Surrogate-model predictions

ML-estimated HSE06 hybrid DFT run on CuAu-I ordered InGaAs2, pair made of Mg at the In position and O at an interstitial site (Mg_In–O_i), ordered alloy finished: binding energy (positive if they attract) (Fermi level at mid-gap) = 0.37 eV
ML-estimated HSE06 hybrid DFT run on α-quartz silicon(IV) oxide, pair made of As at the Si position and Be at an interstitial site (As_Si–Be_i) finished: binding energy (positive if they attract) (between neutral defects) = 2.7 eV
estimated HSE06 hybrid DFT run on baddeleyite (zirconium(IV) oxide), pair made of B at the Zr position and Ba at the Zr position (BZr–BaZr) finished: binding energy (positive if they attract) (Fermi level at mid-gap) = 0.89 eV
ML-estimated HSE06 hybrid DFT run on HfO2 in Pca21, Ag on Hf's site next to Ti on Hf's site finished: binding energy (positive if they attract) (Ag_Hf(0) + Ti_Hf(0) → Ag_Hf–Ti_Hf(0)) = 0.37 eV
ML-HSE06 hybrid DFT run on wurtzite gallium mononitride, pair made of Ba at the Ga position and C at the N position (BaGa–CN) finished: binding energy (positive if they attract) (Ba_Ga(0) + C_N(-1) → Ba_Ga–C_N(-1)) = 0.47 eV
ML-estimated HSE06 hybrid DFT run on diamond cubic elemental silicon in No. 227, pair made of a substitutional Ag atom and a substitutional P atom (AgSi–PSi) finished: binding energy (positive if they attract) (between neutral defects) = 1.51 eV
ML-HSE06 hybrid DFT run on cassiterite (tin(IV) oxide), pair made of C at the Sn position and Y at the Sn position (CSn–YSn) finished: binding energy (positive if they attract) (C_Sn(0) + Y_Sn(0) → C_Sn–Y_Sn(0)) = 1.43 eV
estimated HSE06 hybrid DFT run on 4H-carborundum, pair made of Se at the C position and Zn at the Si position (SeC–ZnSi) finished: binding energy (positive if they attract) (Se_C(+2) + Zn_Si(-2) → Se_C–Zn_Si(0)) = 2.75 eV
ML-estimated HSE06 hybrid DFT run on h-boron nitride, pair made of As at the N position and C at an interstitial site (As_N–C_i) finished: binding energy (positive if they attract) (As_N(0) + C_i(-1) → As_N–C_i(-1)) = 1.71 eV
ML-HSE06 hybrid DFT run on cubic gallium monoarsenide, pair made of Ti at the Ga position and C at an interstitial site (Ti_Ga–C_i) finished: binding energy (positive if they attract) (Ti_Ga(0) + C_i(-1) → Ti_Ga–C_i(-1)) = 0.76 eV
surrogate HSE06 hybrid DFT run on hafnium zirconate in No. 7, pair made of Te at the O position and Zn at the Zr position (TeO–ZnZr), ordered alloy finished: binding energy (positive if they attract) (between neutral defects) = 4.06 eV
ML-HSE06 hybrid DFT run on B4 zinc monoxide, pair made of Na at the Zn position and C at an interstitial site (Na_Zn–C_i) finished: binding energy (positive if they attract) (Na_Zn(-1) + C_i(0) → Na_Zn–C_i(-1)) = 0.38 eV